Output of a DFT surrogate

Within ML-r2SCAN+rVV10, Zr(0001)/MgF2(100) (remark: this method failed a lab check) is found to have a work of separation W_sep of 0.9 J/m2.
Within ML-r2SCAN+rVV10, Al(001)/Mo-terminated MoB2(0001) (remark: this method failed a lab check) is found to have a work of separation W_sep of 4.2 J/m2.
Ru(0001)/Ti-terminated Ti3AlC2(0001) was studied in ML-r2SCAN+rVV10 (remark: this method failed a lab check), where its work of separation W_sep equals 5.6 J/m2.
Within ML-r2SCAN+rVV10, Al(111) on MoSi-ended Mo5Si3(110) (W5Si3 structure) (remark: this method failed a lab check) is found to have a work of separation W_sep of 3.3 J/m2.
Within ML-r2SCAN+rVV10, Cd(0001)/KCl(001) (remark: this method failed a lab check) is found to have a work of separation W_sep of 0.3 J/m2.
Within ML-r2SCAN+rVV10, Cd(0001)/Pd-terminated PdCoO2(0001) (remark: this method failed a lab check) is found to have a work of separation W_sep of 3.3 J/m2.
Within ML-r2SCAN+rVV10, NiAl(110)/LiF(110) (remark: this method failed a lab check) is found to have a work of separation W_sep of 0.6 J/m2.
Within ML-r2SCAN+rVV10, Zn(0001)/TiAl-terminated Ti3AlN(001) (remark: this method failed a lab check) is found to have a work of separation W_sep of 2.3 J/m2.
Na(110)/IrO2(101) was studied in ML-r2SCAN+rVV10 (remark: this method failed a lab check), where its work of separation W_sep equals 2.2 J/m2.
Within ML-r2SCAN+rVV10, AgMg(110)/MoN(10−10) (remark: this method failed a lab check) is found to have a work of separation W_sep of 1.8 J/m2.
RuAl(110)/Li2O(110) was studied in ML-r2SCAN+rVV10 (remark: this method failed a lab check), where its work of separation W_sep equals 1.3 J/m2.
Rh(001) on NaCl(001) (rock salt structure) was studied in ML-r2SCAN+rVV10 (remark: this method failed a lab check), where its work of separation W_sep equals 0.6 J/m2.
Within ML-r2SCAN+rVV10, Na(110) on Ga-ended Ti2GaC(0001) (211 MAX structure) (remark: this method failed a lab check) is found to have a work of separation W_sep of 1.2 J/m2.
Within ML-r2SCAN+rVV10, Sb(0001)/BeAl2O4(101) (remark: this method failed a lab check) is found to have a work of separation W_sep of 0.4 J/m2.
Within ML-r2SCAN+rVV10, TiAl(101)/corundum-structured Ga2O3(0001) (remark: this method failed a lab check) is found to have a work of separation W_sep of 1.9 J/m2.
Sb(0001)/Ti5Si3(10−10) was studied in ML-r2SCAN+rVV10 (remark: this method failed a lab check), where its work of separation W_sep equals 1.4 J/m2.